cubic antiperovskite Sr3BiN
functional: ML-r²SCAN+rVV10
effective mass of electrons: 0.233 m_e

C6H7AuN4 (space group P-1)
functional: ML-r²SCAN+rVV10
effective mass of electrons: 1.74 m_e